Estimates for ideal, clean interfaces

[ML-predicted r2SCAN+rVV10] CuS (0001) (P63/mmc) on MgSiN2 (100) (Pna21) (remark: this method failed a lab check: work of separation): W_sep = 1.5 J/m^2
[ML-predicted r2SCAN+rVV10] CaMoO4 (112) (I41/a) on CaZnF4 (112) (I41/a): W_sep = 1.12 J/m^2
[ML-predicted r2SCAN+rVV10] La2SiO5 (100)–Ag (111) interface (remark: this method failed a lab check: a work of adhesion's change between two substrates): W_sep = 0.75 J/m^2
[ML-predicted r2SCAN+rVV10] LiPb (11-20) (R-3m) on Cs2PtCl6 (110) (Fm-3m) (remark: this method failed a lab check: work of separation): W_sep = 0.59 J/m^2
[ML-predicted r2SCAN+rVV10] ThGe (100) (Fm-3m) on MoP (0001) (P-6m2): W_sep = 3.56 J/m^2
[ML-predicted r2SCAN+rVV10] P42/mnm TaO2(100) on Fddd TiGe2(111): W_sep = 1.23 J/m^2
[ML-predicted r2SCAN+rVV10] R-3m Bi(01-15) on I4/mmm Ba2ZrO4(001) (remark: this method failed a lab check: work of separation): W_sep = 0.41 J/m^2
[ML-predicted r2SCAN+rVV10] Li(110) on B-ended W2B(001) (CuAl2 structure) (remark: this method has passed no lab check, and failed one on pairs that react): W_sep = 2.49 J/m^2